Surrogate-model predictions for possibly hypothetical materials (not calculations)

ML-r2SCAN with HSE06 band edges run on Ca2Rb2Si3O9 (space group Pc), substitutional As impurity at the O site (remark: further charges may be stable) finished: (1+/0) level relative to the valence band maximum = 2.38 eV
ML-r2SCAN meta-GGA run on Li2TeO3 (lithium tellurite) (space group P-1) finished: incompressibility = 30.2 GPa
ML-r2SCAN+U run on CuNi2P2O8 (space group P-1) finished: shear modulus μ = 54 GPa
ML-r2SCAN meta-GGA run on Sr2SnHf6O16 (space group R-3), neutral O vacancy, O-rich finished: E_f = 4.96 eV
ML-r2SCAN+rVV10 run on Ni3P(110) with an Au(100) overlayer (remark: this method failed a lab check) finished: separation work = 2.40 J/m^2
ML-r2SCAN with HSE06 band edges run on Pd5In3 on AlGaN2(10-10) (remark: this method failed a lab check) finished: Ec − EF at the interface = 2.28 eV
ML-r2SCAN meta-GGA run on Cr2C (space group P-31m), C and Cr on each other's sites, charge: 0 finished: antisite pair formation energy (nearby sites) = 6.73 eV
ML-r2SCAN+rVV10 run on N2O5 (space group P21/c), at 300 K finished: isotopically pure lattice thermal conductivity = 1.40 W m-1 K-1
ML-r2SCAN with HSE06's shift run on glassy 58SrO-37ZrO2-5TiO2 (mol%) (remark: a learned potential made the glass; this method failed a lab check) finished: predicted optical gap E_opt from Tauc extrapolation = 4.91 eV
ML-r2SCAN+rVV10 run on Bi(0001) on MgTiO3(10−14) (ilmenite structure) (remark: this method failed a lab check) finished: ideal work of separation (W_sep) = 0.34 J/m^2
ML-r2SCAN meta-GGA run on BaZn2Al2 (space group I4/mmm) finished: E_form = -0.26 eV atom⁻¹
an ML model of the study of adsorption in HSE06 (starting from r2SCAN's structures) run on (0001)-oriented Mn4La3SeN5 surface (space group R-3m) finished: adsorption energy E_ads of CO calculated with the HSE06 hybrid functional = -1.33 eV
ML-r2SCAN meta-GGA run on Hf4ZnInC2 (space group P-6m2), neutral C vacancy, C-rich finished: E_f = 3.60 eV
ML-r2SCAN+rVV10 run on glassy 75SiO2-25P2O5 (mol%) (remark: a learned potential made the glass) finished: mass per unit volume = 2.36 g cm⁻³
ML-r2SCAN meta-GGA run on Ga4Ni5Ge (space group P4/m), neutral Ni vacancy defect, Ni-rich conditions finished: E_f = 0.25 eV
ML-r2SCAN+rVV10 run on C10H11Br3O4 (space group P-1) finished: hole mass = 7.0 mₑ